Properties predicted by machine learning for possibly hypothetical materials:

ML-r²SCAN with HSE06's shift predicts that amorphous Mo63Ge37 oxide (remark: a learned potential made the glass; this method failed a lab check) has an estimated Tauc gap of 4.13 eV.

ML-r²SCAN+U gives Ti2BiRu3O9 (P1) a shear modulus of 74 GPa.

ML-DFT (r2SCAN) predicts that amorphous Fe61Zr22Te8Cr9 (remark: a learned potential made the glass) has a formation energy of 0.06 eV/atom.

ML-hybrid DFT (HSE06) gives the Na₈BCl₁₁ (001) surface (P-4n2) (from the bulk band edges) an ionization energy of 7.56 eV.

ML-DFT (r2SCAN) gives the (100) surface of Mg5Si2N6 (C2/c) a surface energy of 1.37 J/m2.

ML-r²SCAN+rVV10 gives the corundum-structured In₂O₃(0001)/AgMg(110) interface (remark: this method failed a lab check) a work of separation of 1.82 J/m².

ML-RPBE predicts that the BaPd₂Sn (100) surface (Pmmn) has an adsorption energy of N by RPBE of 0.64 eV.

ML-hybrid DFT (HSE06) gives NaK2LiGe3Si (Pmn21) an estimated band gap of 1.60 eV.

ML-DFT (r2SCAN) predicts that the La₃Tb (116) surface (I4/mmm) has a work function of 3.01 eV.

ML-DFT (r2SCAN) gives a neutral missing oxygen atom in KAlCr₂O₈ (P-3m1) (μ_O at the O-rich limit) a formation energy of 3.43 eV.

ML-DFT (r2SCAN) predicts that LuTi₃₀C₃₁ (R-3) has a shear modulus of 187 GPa.

ML-GW (G₀W₀@HSE06) predicts that Cs₃RbTl₈I₄F₈ (P1) has an estimated band gap of 4.55 eV.